Estimates, from a fitted model

The ML-estimated elastic constant C11 of B4CdK6O10 lies near 83 GPa.

The room-temperature ML-estimated band-gap energy in Er3S6Tm is 2.19 eV.

For the model, Cu4Mn2CoO9 gets an ML-estimated formation enthalpy per atom of -1.37 eV/atom.

Using Mn3Zn7? Its ML-estimated elastic stiffness c_12 is 52 GPa.